Estimates from a network trained on simulations for real and hypothetical materials.

When AlSCl in R3m is calculated with ML-HSE06+D3, the estimated least direct gap is 5.12 eV.

When Sr2HgTiV2O10 in P-1 is calculated with ML-DFT (r2SCAN), the estimated least direct gap is 2.73 eV.